| formula | space group | functional | second-order elastic constant C13 [GPa] |
|---|---|---|---|
| LaAgGa | Imm2 | ML-r²SCAN | 49 |
| RhGe4Cu | #1 | ML-r²SCAN | 72 |
| Pd3Au2H | Imm2 | ML-r²SCAN | 149 |
| RhPt3Te8 | #166 | ML-r²SCAN+rVV10 | 22 |
| Zr3B2Pt | #194 | ML-r²SCAN | 111 |
| Zn7SiHg14P15 | P321 | ML-r²SCAN | 44 |
| Hf2MgGa5AsO11 | I4mm | ML-r²SCAN | 106 |
| VTa2O7 | #4 | ML-r²SCAN+U and HSE06 | 108 |
| Zr4IrPt | #97 | ML-r²SCAN | 112 |
| C16H10CdF2N10S2 | #2 | ML-r²SCAN+rVV10 | 12 |
| NaNd3AgBi3S10 | C2/m | ML-r²SCAN+rVV10 | 40 |
| InGa5Sn | #123 | ML-r²SCAN | 46 |
| Ge14Mo3W2O4 | P3m1 | ML-r²SCAN | 64 |
| ScCrS3 | #148 | ML-r²SCAN+rVV10 | 65 |
| Ba2BN2Br | R-3m | ML-r²SCAN+rVV10 | 31 |
| Sr5Fe4 | #12 | ML-r²SCAN | 15 |